Estimates, from a fitted model

ML-estimated enthalpy of formation from the elements [eV/atom]
GdCo0.8Ni0.2O2.968 | -2.59
SrCl6 | -1.23
Ta2O2(S2O5)(SO3)2 | -1.90
GaOF | -2.61
CaSiS3 | -1.52
Cr7Pd10 | -0.11
YS2 | -2.00
Tm4NdMg2AlSe11 | -1.84
Ba3In2 | -0.45
Tm2Zn2Se5 | -1.51
BiSe0.18S0.82I | -0.39
Co9Ir3C4 | 0.03
ZrMn2VS2 | -1.02
CeIn4 | -0.42
Ag10Zr7 | -0.12
Ag5RuF9 | -1.46